| Compound | Space group | System | Functional | Remark | Result |
|---|---|---|---|---|---|
| amorphous Be0.9Si0.1O1.1 on SiGe | - | - | ML-r²SCAN with hybrid band edges | a learned potential made the glass; this method failed a lab check | ΔE_c (Be0.9Si0.1O1.1 relative to SiGe) 3.34 eV |
| MgBe4Nb4NiO16 | Pa-3, No. 205 | - | ML-HSE06 | - | optical dielectric constant 4.30 |
| Na2HfF8 | P-3m1, No. 164 | - | ML-r2SCAN | - | m_e* 9.8 mₑ |
| Hg2MnTe3 | Cccm | - | ML-r²SCAN+rVV10 | - | enthalpy of formation -0.25 eV/atom |
| CuAu (101) on top of LiAlO2 (100) | - | - | ML-r²SCAN+rVV10 | this method failed a lab check | separation work 0.55 J/m² |
| NiAl/Si (110) metal-semiconductor junction, with Sn segregation | - | - | ML-r2SCAN | - | interfacial energy 1.13 J/m² |
| CoSbS | P213, No. 198 | S diffusion via vacancies, ion charge: -2, path: the easiest | ML-HSE06 on a learned potential's paths | - | activation energy for migration 2.84 eV |
| TiSnF6 | Pbca, No. 61 | - | ML-HSE06 | - | predicted energy gap 4.20 eV |